Surrogate-model predictions:

NiFeAlO4 in P21
functional: ML-r2SCAN+U
estimated least direct gap: 2.22 eV

Sm2Co(SO4)2(TeO3)2 in P1
functional: ML-HSE06
remark: 4f levels left out
estimated least direct gap: 4.65 eV